ML estimates for possibly hypothetical materials (not first-principles results)

ML-HSE06 hybrid DFT run on HgGeO3 in P212121, #19, N dopant on an O site (remark: further charges may be stable) finished: (+1/0) CTL above the VBM = 0.8 eV
an ML model of a dielectric-dependent hybrid+SOC run on interface of CaGe0.5Zr0.5O3 with PbGe0.75Zr0.25O3, strained to PbTiO3 (001) (remark: this method failed a lab check) finished: valence band step from PbZr0.25Ge0.75O3 to CaZr0.5Ge0.5O3 = -1.3 eV
ML-HSE06+SOC run on interface of Ga0.8125Al0.1875As with Al0.4375Ga0.5625As0.9375Sb0.0625, strained to GaAs (001) (remark: this method failed a lab check) finished: conduction band step from Al0.1875Ga0.8125As to Al0.4375Ga0.5625As0.9375Sb0.0625 = 0.2 eV
ML-r2SCAN+rVV10 run on amorphous Hf77Ta20Zr3 oxide (remark: a learned potential made the glass) finished: Young's modulus = 140 GPa
ML-r2SCAN meta-GGA run on amorphous W67B30Co3 (remark: a learned potential made the glass) finished: energy of formation ΔEf = 0.1 eV atom⁻¹
ML-r2SCAN meta-GGA run on Cs6LaPo6BiPd4 in P21/m, #11 finished: high-frequency relative permittivity = 7.9
ML-r2SCAN+rVV10 run on NiAl(110) on Ta2C(01−11) (anti-CdI2 structure) (remark: this method failed a lab check) finished: ideal work of separation (W_sep) = 3.3 J/m²
ML-r2SCAN+rVV10 run on Bi3Pt in P21/m, #11 finished: formation energy per atom = -0.1 eV atom⁻¹
an ML model of a learned potential run on amorphous Pd98Sc2 oxide finished: dens. = 4.3 g cm⁻³
ML-r2SCAN+rVV10 run on ML SnO on a TiS2 electrode finished: unrelaxed interfacial cleavage energy = 0.2 J/m²
ML-r2SCAN meta-GGA run on (010)-oriented PtLi4GeO6 surface in C2, #5 finished: surface energy per unit area = 1.4 J/m²
ML-r2SCAN meta-GGA run on largely disordered CuPt on amorphous Al2O3 (remark: a learned potential made the glass; this method failed a lab check) finished: eWF = 5.2 eV